Estimates from a network trained on simulations:

the a-SiO2/a-HfO2 interface with Sn–Ca oxide interlayer (cation ratio 75:25) was studied in ML-DFT (r2SCAN) (remark: a learned potential made the glass; this method failed a lab check; the HfO2 is largely crystalline), where its threshold shift equals -0.253 V.

Within ML-DFT (r2SCAN), amorphous SiO2/HfO2 with an oxide layer of 75% P and 25% U (remark: a learned potential made the glass; this method failed a lab check; the HfO2 is largely crystalline) is found to have a threshold shift of -0.533 V.

Within ML-DFT (r2SCAN), the a-SiO2/a-HfO2 interface with La–Ra oxide interlayer (cation ratio 50:50) (remark: a learned potential made the glass; this method failed a lab check; the HfO2 is largely crystalline) is found to have a threshold shift of -0.917 V.

Within ML-DFT (r2SCAN), the a-SiO2/a-HfO2 interface with Ga–C oxide interlayer (cation ratio 75:25) (remark: a learned potential made the glass; this method failed a lab check; the HfO2 is largely crystalline) is found to have a threshold shift of 0.055 V.

Within ML-DFT (r2SCAN), the a-SiO2/a-HfO2 interface with Pa–Mg oxide interlayer (cation ratio 75:25) (remark: a learned potential made the glass; this method failed a lab check; the HfO2 is largely crystalline) is found to have a threshold shift of -0.195 V.

the a-SiO2/a-HfO2 interface with Mo–Te oxide interlayer (cation ratio 75:25) was studied in ML-DFT (r2SCAN) (remark: a learned potential made the glass; this method failed a lab check; the HfO2 is largely crystalline), where its threshold shift equals -0.489 V.

Within ML-DFT (r2SCAN), amorphous SiO2/HfO2 with an oxide layer of 75% Ta and 25% Tl (remark: a learned potential made the glass; this method failed a lab check; the HfO2 is largely crystalline) is found to have a threshold shift of -0.452 V.

Within ML-DFT (r2SCAN), the a-SiO2/a-HfO2 interface with Al–Ti oxide interlayer (cation ratio 50:50) (remark: a learned potential made the glass; this method failed a lab check; the HfO2 is largely crystalline) is found to have a threshold shift of 0.081 V.